{"formula": "trigonal Li2SnCl6", "sg": "P-31m, No. 162", "xc": "ML-r2SCAN+rVV10", "electron mass (in the ab plane) [m_e]": 0.9}
{"formula": "Na3K3Se4S2", "sg": "P-62m", "xc": "ML-r2SCAN+rVV10", "electron mass (in the ab plane) [m_e]": 1.7}
{"formula": "Gd16Br7ClO16F8", "sg": "P4mm", "xc": "ML-r2SCAN+rVV10", "electron mass (in the ab plane) [m_e]": 4}
{"formula": "tetragonal CeMnO4", "sg": "I4_1/amd, No. 141", "xc": "ML-r2SCAN+U", "electron mass (in the ab plane) [m_e]": 15}
{"formula": "tetragonal Rb6TaVSe8", "sg": "P-4m2, No. 115", "xc": "ML-r2SCAN+rVV10", "electron mass (in the ab plane) [m_e]": 3}
{"formula": "trigonal ScFeN2", "sg": "P3_121, No. 152", "xc": "ML-r2SCAN", "electron mass (in the ab plane) [m_e]": 3}
{"formula": "hexagonal Ni2MnGeO6", "sg": "P6_3/mcm, No. 193", "xc": "ML-r2SCAN+U", "electron mass (in the ab plane) [m_e]": 1.8}
{"formula": "La2TiN2Te2", "sg": "R-3c", "xc": "ML-r2SCAN", "electron mass (in the ab plane) [m_e]": 1.1}
{"formula": "rhombohedral ordered Mg0.5Cd0.5Se", "sg": "R3m, No. 160", "xc": "ML-r2SCAN+rVV10", "electron mass (in the ab plane) [m_e]": 0.16}
{"formula": "MgMn(SeO4)2", "sg": "P-3m1", "xc": "ML-r2SCAN", "electron mass (in the ab plane) [m_e]": 0.5}
{"formula": "trigonal CaNbPO6", "sg": "P-31c, No. 163", "xc": "ML-r2SCAN", "electron mass (in the ab plane) [m_e]": 1.0}
{"formula": "trigonal LiZnAlF6", "sg": "P-31c, No. 163", "xc": "ML-r2SCAN", "electron mass (in the ab plane) [m_e]": 0.6}
{"formula": "rhombohedral Li4Zn4Hg3Ge6P14", "sg": "R-3m, No. 166", "xc": "ML-r2SCAN", "electron mass (in the ab plane) [m_e]": 0.22}
{"formula": "Ag6CoF8", "sg": "R-3", "xc": "ML-r2SCAN+U", "electron mass (in the ab plane) [m_e]": 0.5}
{"formula": "tetragonal K2Sr2AgCl11", "sg": "I-42m, No. 121", "xc": "ML-r2SCAN+rVV10", "electron mass (in the ab plane) [m_e]": 2.0}
{"formula": "tetragonal NiMg6MnO8", "sg": "P4/mmm, No. 123", "xc": "ML-r2SCAN+U", "electron mass (in the ab plane) [m_e]": 2.7}
{"formula": "hexagonal Rb3U2I9", "sg": "P6_3/mmc, No. 194", "xc": "ML-r2SCAN+rVV10", "electron mass (in the ab plane) [m_e]": 3}
{"formula": "rhombohedral Na3Ac3NpS8", "sg": "R-3m, No. 166", "xc": "ML-r2SCAN+rVV10", "electron mass (in the ab plane) [m_e]": 8}
{"formula": "tetragonal Cs3MnF5", "sg": "I4/mcm, No. 140", "xc": "ML-r2SCAN", "electron mass (in the ab plane) [m_e]": 0.6}
{"formula": "RbKSrCl4", "sg": "I4122", "xc": "ML-r2SCAN+rVV10", "electron mass (in the ab plane) [m_e]": 0.5}
{"formula": "trigonal AcCuNpO6", "sg": "P312, No. 149", "xc": "ML-r2SCAN", "electron mass (in the ab plane) [m_e]": 29}
{"formula": "rhombohedral Mg7SBr12", "sg": "R-3, No. 148", "xc": "ML-r2SCAN+rVV10", "electron mass (in the ab plane) [m_e]": 0.3}
{"formula": "rhombohedral SrPH", "sg": "R3m, No. 160", "xc": "ML-r2SCAN", "electron mass (in the ab plane) [m_e]": 0.4}
{"formula": "tetragonal ZrP2S8", "sg": "P-4n2, No. 118", "xc": "ML-r2SCAN+rVV10", "electron mass (in the ab plane) [m_e]": 2.7}
{"formula": "rhombohedral Ca3SnI8", "sg": "R-3m, No. 166", "xc": "ML-r2SCAN+rVV10", "electron mass (in the ab plane) [m_e]": 0.5}
{"formula": "tetragonal Nb2Rh2InSb", "sg": "I-42d, No. 122", "xc": "ML-r2SCAN", "electron mass (in the ab plane) [m_e]": 0.3}
{"formula": "rhombohedral Ti2Fe3P2", "sg": "R3m, No. 160", "xc": "ML-r2SCAN", "electron mass (in the ab plane) [m_e]": 5}
{"formula": "rhombohedral Ca3SnO4", "sg": "R3m, No. 160", "xc": "ML-r2SCAN", "electron mass (in the ab plane) [m_e]": 0.5}
{"formula": "trigonal KZnGa3P4", "sg": "P3m1, No. 156", "xc": "ML-r2SCAN+rVV10", "electron mass (in the ab plane) [m_e]": 0.23}
{"formula": "rhombohedral RbBa3TaO6", "sg": "R-3c, No. 167", "xc": "ML-r2SCAN", "electron mass (in the ab plane) [m_e]": 1.3}
{"formula": "tetragonal K2CsMnCl6", "sg": "I4/m, No. 87", "xc": "ML-r2SCAN+U+rVV10", "electron mass (in the ab plane) [m_e]": 6}
{"formula": "tetragonal Mg30LiVO32", "sg": "P4/mmm, No. 123", "xc": "ML-r2SCAN+U", "electron mass (in the ab plane) [m_e]": 25}